Machine-learning estimates, not calculations

rutile SnO2 in P42/mnm, Be in place of one Sn atom next to a missing O atom / estimated HSE06 / binding energy (positive if they attract) (Fermi level at mid-gap) 2.87 eV
zinc-blende BAs, As vacancy beside a Mn_B substitution / ML-predicted HSE06 / binding energy (positive if they attract) (Mn_B(0) + v_As(-1) → Mn_B–v_As(-1)) 2.01 eV
wurtzite ZnO in P63mc, Cu on Zn's site next to Ge on Zn's site / ML-estimated HSE06 / reaction energy gain for Cu_Zn(0) + Ge_Zn(+2) → Cu_Zn–Ge_Zn(+2) 0.2 eV
germanium, Sb on Ge's site next to interstitial Mn / estimated HSE06 / association energy for Sb_Ge(+1) + Mn_i(0) + e⁻ → Sb_Ge–Mn_i(0) 0.16 eV